Estimated by a model fitted to DFT

Interstitial Cr and the Mn interstitial side by side in 3C-SiC (F-43m) was studied in surrogate HSE06 (remark: shallow levels aren't counted), where its E(+2/+1) − E_VBM equals 1.09 eV.
A complex of the Mo_Hf substitutional defect and the Li_i defect at nearest-neighbour separation in m-HfO2 was studied in estimated HSE06 (remark: shallow levels aren't counted), where its transition level for +1/0 relative to the VBM equals 4.18 eV.